Q: What does ML-DFT (r2SCAN) give for the Zr-Co-Au compound ZrCoAu4 in Pmma?
A: The volume is 17 Å³/atom.

Task: estimate the ML-DFT (r2SCAN) result for Be7 C2 N2 in R3m.
Answer: volume 7.6 Å³/atom

Task: estimate the ML-DFT (r2SCAN) result for the Ba-Pt-Al compound Ba2PtAl6 in Amm2.
Answer: volume 24 Å³/atom

Task: estimate the ML-DFT (r2SCAN) result for Hf3In2B4 in P-3m1.
Answer: volume 14 Å³/atom

Task: estimate the ML-DFT (r2SCAN) result for Au2 Bi1 Mo3 Si3 in I4/mmm.
Answer: volume 17 Å³/atom

Q: What does ML-r²SCAN+rVV10 give for the cesium silver fluoride CsAgF4 in Cmc21?
A: The volume is 19 Å³/atom.

Q: What does ML-DFT (r2SCAN) give for Nb12 Ni14 Sc1 Si2 Tm3 in Imma?
A: The volume is 15 Å³/atom.

Q: What does ML-DFT (r2SCAN) give for the lanthanum molybdenum germanide LaMoGe in P4/nmm?
A: The volume is 23 Å³/atom.